{"formula": "amorphous Si42B23Sc22Bi13 oxide", "xc": "ML-r²SCAN with HSE06's shift", "remark": "a learned potential made the glass; this method failed a lab check", "predicted optical band gap Eg from the Tauc plot [eV]": 5.13}
{"formula": "non-crystalline Ga0.08As0.06Se0.86", "xc": "ML-r²SCAN with HSE06's shift", "remark": "a learned potential made the glass; this method failed a lab check", "predicted optical band gap Eg from the Tauc plot [eV]": 1.38}
{"formula": "amorphous Sn21Se79", "xc": "ML-r²SCAN with HSE06's shift", "remark": "a learned potential made the glass; this method failed a lab check", "predicted optical band gap Eg from the Tauc plot [eV]": 1.26}
{"formula": "non-crystalline Ta0.7Y0.3O2.2", "xc": "ML-r²SCAN with HSE06's shift", "remark": "a learned potential made the glass; this method failed a lab check", "predicted optical band gap Eg from the Tauc plot [eV]": 4.82}
{"formula": "non-crystalline In0.68Ca0.19W0.13O1.6", "xc": "ML-r²SCAN with HSE06's shift", "remark": "a learned potential made the glass; this method failed a lab check", "predicted optical band gap Eg from the Tauc plot [eV]": 3.21}
{"formula": "amorphous Zn41Ga33Al26 oxide", "xc": "ML-r²SCAN with HSE06's shift", "remark": "a learned potential made the glass; this method failed a lab check", "predicted optical band gap Eg from the Tauc plot [eV]": 3.26}
{"formula": "amorphous Zr45Ge38Hf17 oxide", "xc": "ML-r²SCAN with HSE06's shift", "remark": "a learned potential made the glass; this method failed a lab check", "predicted optical band gap Eg from the Tauc plot [eV]": 5.19}
{"formula": "non-crystalline Si0.59Zr0.21Ca0.12La0.08O1.84", "xc": "ML-r²SCAN with HSE06's shift", "remark": "a learned potential made the glass; this method failed a lab check", "predicted optical band gap Eg from the Tauc plot [eV]": 5.92}
{"formula": "non-crystalline SiNaLaOxNy (Si:Na:La = 90:7:3, O:N = 37:63)", "xc": "ML-r²SCAN with HSE06's shift", "remark": "a learned potential made the glass; this method failed a lab check", "predicted optical band gap Eg from the Tauc plot [eV]": 4.88}
{"formula": "amorphous Ge66Fe34 oxide", "xc": "ML-r²SCAN with HSE06's shift", "remark": "a learned potential made the glass; this method failed a lab check", "predicted optical band gap Eg from the Tauc plot [eV]": 4.40}
{"formula": "non-crystalline Si0.96P0.04O2.02", "xc": "ML-r²SCAN with HSE06's shift", "remark": "a learned potential made the glass; this method failed a lab check", "predicted optical band gap Eg from the Tauc plot [eV]": 8.05}
{"formula": "non-crystalline Ge0.36Si0.19Te0.12Se0.33", "xc": "ML-r²SCAN with HSE06's shift", "remark": "a learned potential made the glass; this method failed a lab check", "predicted optical band gap Eg from the Tauc plot [eV]": 0.88}